formula	space group	theory	phonon-limited resistivity at 300 K [μΩ cm]
La3Ir3Pd9Rh	#62	ML-r2SCAN meta-GGA	62